Neural-network predictions.

Crystal & Symmetry & Method & Remark & ω$_{max}$(Γ) [cm-1] \\
\hline
BaO$_{20}$P$_{4}$Y$_{6}$ & P$\bar{1}$, No. 2 & ML-r2SCAN meta-GGA & without LO-TO splitting & 1113 \\
RbS$_{2}$Sc & P6$_{3}$/mmc, No. 194 & ML-r2SCAN+rVV10 & without LO-TO splitting & 350 \\